| Compound | Method | Remark | Conduction band lineup (second layer measured from the first layer) [eV] |
|---|---|---|---|
| ZnCdSe (18.75% Zn)/HgCdSe (43.75% Hg) interface, coherently strained to (001)-oriented InP | ML-HSE06 + SOC | this method failed a lab check | -0.64 |